Estimates from a network trained on simulations for materials that may not exist (not first-principles results)

* rhombohedral AuSb2Te [R-3m, no. 166]: ML-r2SCAN+rVV10 shear modulus 21.4 GPa
* orthorhombic PrYCdSe4 [Imma, no. 74]: ML-r2SCAN+rVV10 shear modulus 18.1 GPa